monoclinic LuPtBr7 in P21/c by ML-r2SCAN => estimated bandgap energy 1.68 eV
ZnWSiN4 in R3, P on N's site, in the growth that favours it most by ML-r2SCAN with HSE06 band edges (remark: further charges may be stable) => formation energy (EF = Eg/2) 2.79 eV